Estimates, from a fitted model

# ML-estimated room-temperature thermal conductivity [W/mK]; ML-estimated hardness H [GPa]
Zr3Ni3Bi4 | 2.98 4.9
Ca4GdB3S10 | 1.24 3.0
Rb3VSe4 | 0.73 0.9
Hf2CoO5 | 3.94 10
Lu4Zr(SeO)4 | 1.90 5.6
Ca3Se7Ir2 | 1.63 2.5
Rb0.9Li0.1F | 1.10 0.48
S2Pb | 1.46 1.6
Mg2In2NiTe6 | 0.93 1.5
CoSnSb | 10.2 4.9
Sr3Se4 | 1.22 1.9
Re2Cl4O5 | 1.81 1.5
Ca4SmDy3O10 | 1.52 7.7
LiY0.28Lu0.72F4 (space group I4_1/a, #88) | 4.04 2.6
Mn0.04Zn0.96Cl2 | 1.81 0.8
Ga3Ge6N11 | 23.2 16
BaY2Se4 | 1.53 2.5
Cs2Mn4TlI11 | 0.455 0.68
Sr(HS)2 (space group P-3m1, #164) | 4.34 1.3
PrNdTe3O12 | 2.15 6.3
CoNi2Se4 (space group Fd-3m, #227) | 5.2 3.2
ZnTe2 | 1.52 1.8
Sr5Ga2Sb6 | 1.09 2.5
NaAgS | 0.92 0.61